Estimates for ideal, clean interfaces

Ag(111) covered by Mo3Ga(110); surrogate r2SCAN+rVV10; work of separation: 2.88 J m-2
Ta2Si(112) covered by AlTi4N3(0001); surrogate r2SCAN+rVV10; work of separation: 4.75 J m-2
Fm-3m YH2(110) on I-42m Cu2ZnGeS4(110); surrogate r2SCAN+rVV10 (remark: this method failed a lab check: work of separation); work of separation: 2.52 J m-2
interface between Ce(001) and rhenium diboride-type ReB2(10−10); surrogate r2SCAN+rVV10 (remark: this method has passed no lab check, and failed one on pairs that react); work of separation: 4.09 J m-2